Nb<sub>3</sub>Ca<sub>2</sub>O<sub>8</sub> (1 1 0) (space group C2/m)
functional: ML-DFT-r2SCAN
VBM depth below vacuum: 3.5 eV

ZrMgS<sub>3</sub> (1 0 -2) (space group P2<sub>1</sub>/m)
functional: ML-DFT-r2SCAN
VBM depth below vacuum: 6.5 eV

Ca<sub>2</sub>TeSe (0001) (space group P-6m2)
functional: ML-r2SCAN+rVV10
VBM depth below vacuum: 5.4 eV

Sr2EuAsO6 (space group P21/c), (11-3) surface
functional: ML-DFT-r2SCAN
VBM depth below vacuum: 5.5 eV

Ga<sub>2</sub>Rb<sub>2</sub>Sb<sub>2</sub>O<sub>7</sub> (0001) (space group P-3m1)
functional: ML-DFT-r2SCAN
VBM depth below vacuum: 4.7 eV

KInW2O8 (space group P1), (01-2) surface
functional: ML-DFT-r2SCAN
VBM depth below vacuum: 7.2 eV

Cu<sub>4</sub>ZrCaS<sub>6</sub> (1 0 1) (space group I-42m)
functional: ML-DFT-r2SCAN
VBM depth below vacuum: 5.1 eV

TaTiN<sub>3</sub> (0 1 3) (space group Amm2)
functional: ML-DFT-r2SCAN
VBM depth below vacuum: 5.8 eV

Ga2AlO4 (space group C2/m), (111) surface
functional: ML-DFT-r2SCAN
VBM depth below vacuum: 6.4 eV

PtTl<sub>4</sub>Cl<sub>6</sub> (1 0 1) (space group P4/mnc)
functional: ML-r2SCAN+rVV10
VBM depth below vacuum: 5.7 eV

ReTi<sub>2</sub>HfS<sub>4</sub>O<sub>4</sub> (1 0 5) (space group I-4m2)
functional: ML-r2SCAN+U
VBM depth below vacuum: 5.8 eV

Cd<sub>4</sub>Hg<sub>3</sub>Te<sub>6</sub>Cl<sub>2</sub> (1 -1 1) (space group P1)
functional: ML-DFT-r2SCAN
VBM depth below vacuum: 5.7 eV

ZnH4As2O8 (space group Fdd2), (131) surface
functional: ML-DFT-r2SCAN
VBM depth below vacuum: 7.8 eV

Ca3GaAs3 (space group Cmce), (110) surface
functional: ML-r2SCAN+rVV10
VBM depth below vacuum: 3.7 eV

SnIn<sub>2</sub>ZnP<sub>4</sub> (1 0 2) (space group I-42m)
functional: ML-DFT-r2SCAN
VBM depth below vacuum: 5.4 eV

NiBa<sub>2</sub>PoO<sub>6</sub> (2 0 1) (space group C2/m)
functional: ML-r2SCAN+U+rVV10
VBM depth below vacuum: 4.8 eV